Hf7Si8B7Mo9Ru14 (P3m1) by ML-DFT (r2SCAN) → interband part of Im ε(ω) at a photon energy of 1 eV 27.7
tetragonal ClSeTl (I4/mmm, tetragonal) by ML-hybrid DFT (HSE06) → estimated lowest direct bandgap 1.96 eV
tetragonal CaMg6Y (P4/mmm, tetragonal) by ML-DFT (r2SCAN) → interband part of Im ε(ω) at a photon energy of 1.25 eV 19.7
monoclinic FNNd2S (C2/m, monoclinic) by ML-DFT (r2SCAN) → phonon free energy at 200 K 26.1 meV per atom
Mg4Te5Mo (Pmmm) by ML-DFT (r2SCAN) → R at λ = 450 nm 31.2 %
monoclinic CdGaInSe2Te2 (P21/c, monoclinic) by ML-r2SCAN+rVV10 and r2SCAN → total IR intensity 1158 km/mol
rhombohedral Ba2NaRh (R3m, rhombohedral) by ML-r2SCAN+rVV10 → bulk modulus B 9 GPa
amorphous Zr–Si–N (58 at.% Zr, 13 at.% Si and 29 at.% N, ρ = 2.820 g/cm³) by ML-r2SCAN+rVV10 (remark: a learned potential made the glass) → average bond length 2.393 angstrom